Rough figures, taken from calculations and perturbed at random

| crystal | symmetry | case | method | remark | result |
|---|---|---|---|---|---|
| wurtzite ZnO | - | vacant Zn site and one H atom in an interstitial position side by side | approximate HSE06 | - | binding energy of the neutral pair 3.86 eV |
| C | Fd-3m | As substituting C and migrating via a C vacancy [-1], diamond-cubic | approximate HSE06 | r2SCAN's barrier changed by -0.77 eV from the smaller supercell to the larger, so it may not be converged in the cell's size | activation energy for migration (in all three dimensions) 8.87 eV |
| zinc-blende InP | F-43m | nearest-neighbor pair of S on the P site and N substituting for P | approximate HSE06 | - | charge-conserving binding energy for N_P(0) + S_P(+1) → N_P–S_P(+1) 0.07 eV |
| zinc-blende GaAs | F-43m | vacancy on the As sublattice directly beside interstitial H | approximate HSE06 | v_As–H_i(-2) can rearrange into a lower defect; v_As–H_i can rearrange into a lower defect | 0/-2 thermodynamic level below the CBM 0.15 eV |
| 4H-SiC | - | O-on-C substitution immediately neighbouring the Ti_Si substitutional defect | approximate HSE06 | - | location of ε(+2/+1) above the valence band edge 2.03 eV |
| wurtzite AlN | - | extra H atom between lattice sites immediately neighbouring the Li_Al substitutional defect | approximate HSE06 | - | ε(+1/0) − E_V 0.13 eV |
| monoclinic HfO2 | P21/c | Ca_Hf-Nb_Hf complex | approximate HSE06 | - | transition level above valence band (-2/-3) 4.82 eV |
| zinc-blende ZnS | - | V_S-H_i pair | approximate HSE06 | - | binding energy (positive if they attract) (Fermi level at the valence band's top) -1.04 eV |
| Hf0.5Zr0.5O2 in hafnia's polar orthorhombic form, with Hf and Zr in alternate (001) planes | - | Y substituting for Zr as a nearest neighbour of Sc occupying one Hf site | approximate HSE06 | the host may rearrange around Sc_Hf–Y_Zr(+2); the host may rearrange around Sc_Hf(+1); the host may rearrange around Y_Zr(+1) | charge-conserving binding energy for Sc_Hf(+1) + Y_Zr(+1) → Sc_Hf–Y_Zr(+2) 0.95 eV |
| zinc-blende BN | - | N vacancy | approximate HSE06 | v_N can rearrange into a lower defect | ε(+3/+2) − E_V 0.74 eV |
| α-Al2O3 | - | Ga_Al + V_Al complex, q = -3 | approximate HSE06 | - | rate-limiting migration barrier (in all three dimensions) 2.62 eV |
| LiTaO3 | - | mobile interstitial Ar with charge 0, rhombohedral | approximate HSE06 | - | hopping barrier for long-range diffusion (in all three dimensions) 2.63 eV |
| LaAlO3 | - | interstitially diffusing Ni carrying total charge +2, rhombohedral | approximate r2SCAN | At the highest saddle the closed shell isn't the lowest electronic state; If the spin changes on the way, to 2 unpaired electrons, the barrier in r2SCAN could be as low as 2.36 eV; If the spin changes on the way, to 2 unpaired electrons, the barrier in HSE06 could be as low as 2.08 eV | migration barrier (along [1 2 -1]) 2.95 eV |
| bixbyite Y2O3 | - | F_O-V_Y pair | approximate HSE06 | the host may rearrange around F_O–v_Y(+1) | transition level above valence band (+1/-2) 1.87 eV |
| cubic In2O3 | - | one Zn atom in place of a host In atom directly beside a single C atom replacing O | approximate HSE06 | C_O–Zn_In(+5) may not be converged | transition level for +5/+3 relative to the VBM 1.8 eV |
| alpha-quartz GeO2 | P3121 | P on Ge's site next to Y on Ge's site | approximate HSE06 | - | +1/0 level, VBM-referenced 1.39 eV |
| Au | Fm-3m | vacancy-mediated gallium diffusion, fcc, on Au's site, paired with a vacancy of Au | approximate r2SCAN | - | rate-limiting migration barrier (in all three dimensions) 0.36 eV |
| La2O3 | P-3m1 | -4 state of Mg_La bound to a nearest-neighbour La vacancy, hexagonal | approximate HSE06 | The guest and the vacancy have formal charges of one sign, so they may repel, and be kept together only by the definition | hopping barrier for long-range diffusion (within the (0 0 1) plane) 1.23 eV |
| α-quartz SiO2 | - | Mg_Si-N_O complex | approximate HSE06 | Mg_Si–N_O can rearrange into a lower defect | location of ε(+1/0) above the valence band edge 1.91 eV |
| wurtzite GaN | - | In-on-Ga substitution and N at an interstitial site side by side | approximate HSE06 | In_Ga–N_i(-1) is lower with its parts further apart | binding energy of the -1 complex -0.27 eV |
| orthorhombic Si2N2O | - | Si vacancy beside a missing O atom | approximate HSE06 | v_Si can rearrange into a lower defect | binding energy (positive if they attract) (v_O(0) + v_Si(-1) → v_O–v_Si(-1)) 3.63 eV |
| monoclinic ZrO2 | - | nearest-neighbor pair of a vacant Zr site and Nb in place of one Zr atom | approximate HSE06 | the host may rearrange around Nb_Zr–v_Zr(+1); the host may rearrange around Nb_Zr–v_Zr(0) | energy of the +1/0 transition above the valence band top 1.37 eV |
| monoclinic Ga2O3 | - | complex of a single S atom replacing O and an interstitial O atom at nearest-neighbour separation | approximate HSE06 | - | 0/-2 level, VBM-referenced 4.36 eV |
| zinc-blende ZnSe | - | interstitial Sb atom with charge +1 | approximate r2SCAN | - | migration energy (in all three dimensions) 0.34 eV |
| diamond-cubic Ge | Fd-3m | B-on-Ge substitution directly beside B on the Ge sublattice | approximate HSE06 | - | pair binding energy (B_Ge(-1) + B_Ge(-1) → B_Ge–B_Ge(-2)) -0.27 eV |
| 2H-WSe2 | P63/mmc | phosphorus substituting for selenium paired with a Re_W substitution | approximate HSE06 | at or just beyond a band edge in HSE06 | 0/-1 level, VBM-referenced 1.37 eV |
| zinc-blende ZnTe | - | substitutional P on the Te site adjacent to a single Al atom replacing Zn | approximate HSE06 | - | binding energy (positive if they attract) (Fermi level at the conduction band's bottom) 0.84 eV |
| silicon | - | Ge_Si-Fe_i complex | approximate HSE06 | - | thermodynamic +1/0 level above the valence band 0.88 eV |
| MgO | Fm-3m | interstitial F atoms, q = +1, rock-salt | approximate HSE06 | At the highest saddle the closed shell isn't the lowest electronic state | hopping barrier for long-range diffusion (in all three dimensions) 3.34 eV |
| crystalline InGaZnO4, with Ga and Zn ordered in rows | - | first-neighbour pair formed by the Ga vacancy and one Hf atom in place of a host In atom | approximate HSE06 | the host may rearrange around Hf_In–v_Ga(+1); Hf_In–v_Ga can rearrange into a lower defect | transition level above valence band (+1/-1) 1.28 eV |